Machine-learning estimates, not calculations

## wurtzite AlN, N_i interstitial beside a Be_Al substitution
ML-estimated HSE06 results
binding energy (positive if they attract) (Be_Al(-1) + N_i(+1) → Be_Al–N_i(0)): 1.68 eV